Values estimated by a neural network for materials that may not exist (not first-principles results)

With ML-r2SCAN meta-GGA, we obtain for Cu8Ga2Y5 (space group P4/mbm) an ε_2 at 3 eV excluding the intraband (Drude) term of 10.0.